Surrogate-model predictions

{"formula": "K (100)/BeS (100) stack", "xc": "ML-predicted r²SCAN+rVV10", "remark": "this method failed a lab check: work of separation", "interfacial work of separation [J m⁻²]": 0.9}
{"formula": "BaNb4O6 (100)/Ge (110) stack", "xc": "ML-predicted r²SCAN+rVV10", "remark": "this method failed a lab check: work of separation", "interfacial work of separation [J m⁻²]": 2}
{"formula": "MoO2 (100)–K (110) interface", "xc": "ML-predicted r²SCAN+rVV10", "remark": "this method has passed no lab check, and failed one on pairs that react", "interfacial work of separation [J m⁻²]": 1}
{"formula": "P63/mmc AlTi4N3(0001) on Cmcm CaPtO3(110)", "xc": "ML-predicted r²SCAN+rVV10", "remark": "this method failed a lab check: work of separation", "interfacial work of separation [J m⁻²]": 7.1}
{"formula": "LaOF (100)/LaInO3 (001) stack", "xc": "ML-predicted r²SCAN+rVV10", "interfacial work of separation [J m⁻²]": 1.4}
{"formula": "Rb2O (110)/BiSe2 (100) stack", "xc": "ML-predicted r²SCAN+rVV10", "interfacial work of separation [J m⁻²]": 1.2}
{"formula": "P63/mmc TiSe(10-10) on F-43m InSb(100)", "xc": "ML-predicted r²SCAN+rVV10", "remark": "this method failed a lab check: work of separation", "interfacial work of separation [J m⁻²]": 1.2}
{"formula": "Fm-3m Al(111) on Pcca BiGaO3(100)", "xc": "ML-predicted r²SCAN+rVV10", "remark": "this method failed a lab check: work of separation", "interfacial work of separation [J m⁻²]": 1.9}